Approximate values: calculated results with some random noise added.

For a complex of an O atom occupying a P lattice site and an O atom occupying a P lattice site in InP, the binding energy (positive if they attract) (Fermi level at the valence band's top) expected from approximate hybrid DFT (HSE06) is about -0.30 eV.
The value we adopt for the approximate hybrid DFT (HSE06) binding energy (positive if they attract) (Fermi level at the valence band's top) of Al on Si's site next to interstitial Li in α-quartz SiO2 (P3221) is about 0.0 eV.
The table lists the approximate hybrid DFT (HSE06) binding energy (positive if they attract) (Ti_Zr(0) + F_i(+1) → Ti_Zr–F_i(+1)) for a complex of a Ti atom occupying a Zr lattice site and interstitial F in baddeleyite (ZrO₂) (remark: Ti_Zr–F_i(+1) can rearrange into a lower defect; Ti_Zr–F_i(+1) is lower with its parts further apart; the host may rearrange around Ti_Zr–F_i(+1); a lower state of Ti_Zr–F_i(+1) may be missing; Ti_Zr–F_i can rearrange into a lower defect; F_i(+1) can rearrange into a lower defect; F_i can rearrange into a lower defect) as about -0.30 eV.
With approximate DFT (r2SCAN), the binding energy (positive if they attract) (F_O(-1) + H_i(-1) → F_O–H_i(-2)) for a complex of a F atom occupying an O lattice site and interstitial H in ordered Hf₀.₅Zr₀.₅O₂ (Pc, #7, an ordered alloy) is 1.1 eV.
The approximate hybrid DFT (HSE06) functional places the binding energy (positive if they attract) (Fermi level at the conduction band's bottom) for a complex of a Cl atom occupying a S lattice site and a Se atom occupying a S lattice site in 2H-MoS₂ (remark: Cl_S–Se_S(0) has its parts in two layers) at -0.12 eV.
When a complex of a B atom occupying a Be lattice site and a Li atom occupying a Be lattice site in bromellite (BeO) (remark: some electrons of B_Be–Li_Be(-4) may be the host's own; B_Be–Li_Be(-4) may not be converged) is treated with approximate PBE0, the binding energy (positive if they attract) (B_Be(-3) + Li_Be(-1) → B_Be–Li_Be(-4)) is about -0.9 eV.
The binding energy (positive if they attract) (Fermi level at the valence band's top) for a complex of a C atom occupying a N lattice site and an O atom occupying a N lattice site in hexagonal BN, according to approximate hybrid DFT (HSE06), is about 0.21 eV.
According to approximate PBE0, the binding energy (positive if they attract) (v_N(+1) + H_i(-1) → v_N–H_i(0)) for a complex of a vacancy on the N sublattice and interstitial H in h-BN equals about 3.3 eV.
Entry for Ba on Hf's site next to Sn on Hf's site in monoclinic HfO2 (P21/c): approximate hybrid DFT (HSE06) binding energy (positive if they attract) (Fermi level at mid-gap) = 0.04 eV.
If you need the binding energy (positive if they attract) (Al_Si(-1) + Al_Si(-1) → Al_Si–Al_Si(-2)) for a complex of an Al atom occupying a Si lattice site and an Al atom occupying a Si lattice site in ZrSiO₄ (I4₁/amd, #141), approximate DFT (r2SCAN) gives 0.2 eV.
In the approximate hybrid DFT (HSE06) description of a complex of an O atom occupying a N lattice site and a vacancy on the Ga sublattice in GaN, the binding energy (positive if they attract) (O_N(+1) + v_Ga(-3) → O_N–v_Ga(-2)) is 2.62 eV.
